# Neural-network predictions (not simulated directly)

When Al3Pd2 in P-3m1 is calculated with ML-r²SCAN, the width of hyperbolic range is 0.000 eV.

We ran ML-r²SCAN on Ti5Al2Si2 in Cmce and found that its width of hyperbolic range is 0.000 eV.